A fitted model's guesses for materials that may not exist:

When a-Si₀.₇₈La₀.₁₉Hf₀.₀₃O₁.₉₀₅ is calculated with ML-r2SCAN+rVV10 (remark: a learned potential made the glass), the material density is 3.3 g/cc.
When ZnP₂O₆ (zinc metaphosphate) (No. 9) is calculated with ML-HSE06, the estimated bandgap is 6.9 eV.
When a (100)-oriented surface of PtRhY₃ (No. 14) is calculated with ML-RPBE, the DFT-RPBE adsorption energy E_ads of S is -3.0 eV.
We ran ML-r2SCAN on a (101̄2)-oriented surface of NbZr₂B₃ (No. 164) and found that its work function φ is 3.8 eV.